These calculated values have been blurred a little, so none is exact.

The predicted binding energy of the complex for neutral pair from neutral constituents (isolated defects minus complex) for substitutional Si on the Ga site paired with a H interstitial in hexagonal gallium nitride, using approximate HSE06 hybrid DFT, is about 1.3 eV.
With exchange and correlation described by approximate HSE06 hybrid DFT, the binding energy of the complex for neutral pair from neutral constituents (isolated defects minus complex) for substitutional F on the O site paired with substitutional Y on the Hf site in hafnon (hafnium silicate) is about 6.92 eV.
With exchange and correlation described by approximate HSE06 hybrid DFT, the binding energy of the complex for neutral pair from neutral constituents (isolated defects minus complex) for substitutional Ti on the Hf site paired with substitutional Y on the Hf site in HfSiO4 (hafnium silicate) (I41/amd) is 0.80 eV.
We report the approximate HSE06 hybrid DFT binding energy of the complex for neutral pair from neutral constituents (isolated defects minus complex) for substitutional Al on the Ga site paired with substitutional Be on the Ga site in wurtzite gallium nitride (P63mc) as about 0.4 eV.
Note on a substitutional Ga impurity paired with a substitutional Zn impurity in diamond cubic silicon (Fd-3m): binding energy of the complex for neutral pair from neutral constituents (isolated defects minus complex) with approximate HSE06 hybrid DFT is about 1.2 eV.
For a carbon–silicon divacancy in 4H-silicon carbide (remark: v_Si can rearrange into a lower defect), approximate HSE06 hybrid DFT gives the binding energy of the complex for neutral pair from neutral constituents (isolated defects minus complex) as about 4.56 eV.
With the approximate HSE06 hybrid DFT functional, the binding energy of the complex for neutral pair from neutral constituents (isolated defects minus complex) for a H interstitial paired with a H interstitial in HfO2 (hafnium oxide) (Pca21) works out to 3.55 eV.
The table lists the approximate HSE06 hybrid DFT binding energy of the complex for neutral pair from neutral constituents (isolated defects minus complex) for substitutional Mg on the Zn site paired with the Zn vacancy in wurtzite zinc oxide as about -0.63 eV.
For reference, the approximate HSE06 hybrid DFT binding energy of the complex for neutral pair from neutral constituents (isolated defects minus complex) for substitutional Sc on the Hf site paired with substitutional Sc on the Hf site in HfZrO4 (HZO) (Pc, compositionally ordered alloy) is about 0.8 eV.
The predicted binding energy of the complex for neutral pair from neutral constituents (isolated defects minus complex) for substitutional C on the N site paired with a F interstitial in hexagonal gallium nitride (remark: C_N–F_i can rearrange into a lower defect; F_i can rearrange into a lower defect), using approximate HSE06 hybrid DFT, is 1.86 eV.
Property: binding energy of the complex for neutral pair from neutral constituents (isolated defects minus complex); system: substitutional Mg on the Ga site paired with substitutional Zn on the Ga site in zincblende gallium arsenide (F-43m) (remark: Mg_Ga–Zn_Ga(-1) may not be converged); approximate HSE06 hybrid DFT value: -0.2 eV.
